melt-quenched amorphous Si0.78P0.22 (density 2.428 g/cm³); ML-r2SCAN (remark: a learned potential made the glass); static dielectric constant 16.9
melt-quenched amorphous B0.42Si0.24Ca0.23Al0.11O1.5; ML-r2SCAN (remark: a learned potential made the glass); static dielectric constant 6.34
melt-quenched amorphous B0.73Ti0.27O1.64; ML-r2SCAN (remark: a learned potential made the glass); static dielectric constant 6.94
melt-quenched amorphous Ta0.65Si0.35O2.33; ML-r2SCAN (remark: a learned potential made the glass); static dielectric constant 11.3
amorphous Ge27As21Te42Se10; ML-r2SCAN (remark: a learned potential made the glass); static dielectric constant 19.8
amorphous germanium-antimony-selenium-sulfur (11 at.% Ge, 14 at.% Sb, 24 at.% Se and 51 at.% S); ML-r2SCAN (remark: a learned potential made the glass); static dielectric constant 10.4
melt-quenched amorphous hafnium aluminum oxynitride (Al/(Hf+Al) = 0.19, N/(N+O) = 0.26); ML-r2SCAN (remark: a learned potential made the glass); static dielectric constant 20.1
melt-quenched amorphous Si0.4Nb0.32Hf0.28O2.16; ML-r2SCAN (remark: a learned potential made the glass); static dielectric constant 10.5
melt-quenched amorphous B0.63La0.37O1.5; ML-r2SCAN (remark: a learned potential made the glass); static dielectric constant 12.1
amorphous Al87Ba13 oxide; ML-r2SCAN (remark: a learned potential made the glass); static dielectric constant 9.1
amorphous Zn66Co15Hf14Al5 oxide; ML-r2SCAN (remark: a learned potential made the glass); static dielectric constant 14.2
amorphous Zr17.9Al15.1Hf2.9O64.2; ML-r2SCAN (remark: a learned potential made the glass); static dielectric constant 17.3
amorphous B63Mg31Hf6 oxide; ML-r2SCAN (remark: a learned potential made the glass); static dielectric constant 6.52
melt-quenched amorphous Sn0.84Ge0.09Hf0.07Ox; ML-r2SCAN (remark: a learned potential made the glass); static dielectric constant 14.6
melt-quenched amorphous silicon aluminum oxynitride (Al/(Si+Al) = 0.23, N/(N+O) = 0.75); ML-r2SCAN (remark: a learned potential made the glass); static dielectric constant 8.3
melt-quenched amorphous P0.45Se0.31Te0.24; ML-r2SCAN (remark: a learned potential made the glass); static dielectric constant 16.0
melt-quenched amorphous Si0.92Bi0.08O1.96; ML-r2SCAN (remark: a learned potential made the glass); static dielectric constant 4.45
melt-quenched amorphous silicon-carbon-hydrogen (41 at.% Si, 44 at.% C and 15 at.% H, density 2.254 g/cm³); ML-r2SCAN (remark: a learned potential made the glass); static dielectric constant 9.0
melt-quenched amorphous aluminum strontium boron oxynitride (Sr/(Al+Sr+B) = 0.19, B/(Al+Sr+B) = 0.13, N/(N+O) = 0.27); ML-r2SCAN (remark: a learned potential made the glass); static dielectric constant 9.3
amorphous Si66Y34 oxide; ML-r2SCAN (remark: a learned potential made the glass); static dielectric constant 8.1
melt-quenched amorphous In0.48Sn0.29Hf0.23O1.76; ML-r2SCAN (remark: a learned potential made the glass); static dielectric constant 16.5
melt-quenched amorphous Al0.65Zr0.28P0.07O1.71; ML-r2SCAN (remark: a learned potential made the glass); static dielectric constant 11.8
melt-quenched amorphous lanthanum zirconium oxynitride (Zr/(La+Zr) = 0.3, N/(N+O) = 0.12); ML-r2SCAN (remark: a learned potential made the glass); static dielectric constant 26.3
melt-quenched amorphous Se0.46Sb0.36Ge0.18; ML-r2SCAN (remark: a learned potential made the glass); static dielectric constant 24.8